Surrogate-model predictions (not calculations):

AlV6Co6Si5 (R3m) by ML-LDA => shear modulus 108 GPa
La<sub>5</sub>Co<sub>2</sub>Pd (No. 63) by ML-r2SCAN => shear modulus 10.5 GPa
Sr<sub>2</sub>Pd<sub>2</sub>Ag (No. 71) by ML-r2SCAN => shear modulus 23.1 GPa
YZr3V7N3O9 (Pm-3m) by ML-r2SCAN => shear modulus 113 GPa
Y<sub>2</sub>ZnAl<sub>3</sub> (No. 166) by ML-r2SCAN => shear modulus 64 GPa
MgSe (magnesium selenide) (No. 186) by ML-r2SCAN+rVV10 => shear modulus 16.6 GPa
Zn<sub>3</sub>Fe<sub>3</sub>As<sub>3</sub>Rh (No. 7) by ML-r2SCAN => shear modulus 42.0 GPa
SrZn3Ga (I-4m2) by ML-r2SCAN => shear modulus 30.0 GPa